# Approximate values from a learned model for known or invented materials

Calculations on F_O in bismuth(III) selenite in P2_1/c (in the growth environment that most promotes this defect) with ML-r²SCAN with HSE06 band edges (remark: further charges may be stable) yield a formation energy ΔEf with the Fermi level at the center of the bandgap of 0.78 eV.
Calculations on AuLi3S2 in Ibam with ML-r²SCAN yield a static dielectric constant κ of 9.3.
Calculations on InAs/In0.25Ga0.75As0.75Sb0.25 on In0.555Ga0.445As(110) with ML-HSE06 with spin–orbit coupling (remark: this method failed a lab check) yield a conduction-band edge of In0.25Ga0.75As0.75Sb0.25 above that of InAs of 0.22 eV.
Calculations on Sn3RhCa in I4mm with ML-r²SCAN yield a plasma frequency ωp of 4.03 eV.
With ML-r²SCAN, we obtain for the (110) facet of ZnCoFeTa in F-43m an electron work function of 4.68 eV.
With ML-r²SCAN+rVV10, we obtain for Cu2ZnGeS4 (110) covered by AuSn (10-11), lattice match 2 (remark: this method failed a lab check) an ideal work of separation of 0.92 J m⁻².
With ML-HSE06, we obtain for C_N in AlGa3N4 in P-43m (remark: further charges may be stable) an acceptor level (0/1-) above Ev of 1.20 eV.
With ML-HSE06+D3, we obtain for NiZrSnO6 in P312 an E_f of -1.93 eV atom⁻¹.
With ML-r²SCAN, we obtain for Zn3Gd2P2O4 in I4mm a G of 47.1 GPa.
With ML-r²SCAN, we obtain for Cu3Ni in Pm-3m (remark: without LO-TO splitting) a highest Γ-point phonon frequency of 264 cm⁻¹.
Calculations on the (111) surface of Ni2AuGa in P4/mmm with ML-r²SCAN yield a surface energy σ of 1.44 J m⁻².
Calculations on Pnma CaTiO3(001) on Pnma LaScO3(001), fit 2 with ML-r²SCAN+rVV10 with HSE06 band edges yield a valence-band edge of CaTiO3 above that of LaScO3 of -0.34 eV.
Calculations on ScSrCsF6 in Imma with ML-HSE06 yield a high-frequency dielectric constant of 2.07.
Calculations on Sr2CaV2Si2PbO14 in Pnma with ML-r²SCAN yield a static dielectric constant κ of 11.2.
Calculations on NiCrC2 in P4/mmm with ML-PBEsol yield a ρ(300 K) of 13.3 μΩ cm.
Calculations on Nb_O in diniobium pentoxide in C2/m (in the growth environment that most promotes this defect) with ML-r²SCAN+rVV10 with HSE06 band edges (remark: further charges may be stable) yield a formation energy ΔEf with the Fermi level at the center of the bandgap of -0.23 eV.
Calculations on titanium(IV) carbide in F-43m with ML-r²SCAN+rVV10 yield a bulk elastic modulus of 195 GPa.
Calculations on non-crystalline 74.5ZrO2-19.1TiO2-6.4Na2O (mol%) with ML-r²SCAN (remark: a learned potential made the glass) yield a dielectric constant κ (static) of 22.6.
With ML-r²SCAN+rVV10, we obtain for Dy2Ge6Se9 in P-31m (remark: 4f levels left out) an estimated band-gap energy of 0.78 eV.
Calculations on amorphous Si72Ta14Al14 oxide with ML-r²SCAN (remark: a learned potential made the glass) yield an estimated electronic gap counting tail states of 3.92 eV.
Calculations on the (10-14) facet of P2PoS2 in R-3m with ML-r²SCAN+D4 yield an electron work function of 4.69 eV.
Calculations on TiCeN2 in I4_1/amd with ML-r²SCAN yield an E_f of -1.68 eV atom⁻¹.
With ML-r²SCAN+rVV10, we obtain for 1L WSSe (S side down) contacted by graphite a work of adhesion W_adh for rigid separation of 0.33 J m⁻².
With an ML model of a learned potential, we obtain for non-crystalline Ti0.66Ga0.34O0.934N0.597 a density of 4.61 g/cm³.
With ML-r²SCAN+rVV10, we obtain for a-Al54Ta46 (2.565 g/cc) (remark: a learned potential made the glass) a modulus of elasticity of 173 GPa.
Calculations on Ta2Na2S6 in P2_1/m with ML-r²SCAN yield a high-frequency dielectric constant of 7.30.
With an ML model of a dielectric-dependent hybrid with spin–orbit coupling, we obtain for Ca0.5Pb0.5HfO3/SrZr0.75Ge0.25O3 on Ba0.5Pb0.5TiO3(001) (remark: this method failed a lab check) a valence-band edge of Ca0.5Pb0.5HfO3 above that of SrZr0.75Ge0.25O3 of 1.55 eV.
With ML-PBEsol+U, we obtain for Pd2Cu2TlNa5F19 in P3m1 a static dielectric constant κ of 8.2.
Calculations on Be2Pt3Y in Ibam with ML-r²SCAN yield an estimated band-gap energy of 0.00 eV.
Calculations on Sn6RhSc2 in Cmmm with ML-r²SCAN yield an estimated band-gap energy of 0.00 eV.
Calculations on SnSr4N4 in P-1 with ML-r²SCAN+rVV10 yield a bulk elastic modulus of 77 GPa.
With ML-HSE06, we obtain for In4Al2S9 in P21 an estimated band-gap energy of 2.76 eV.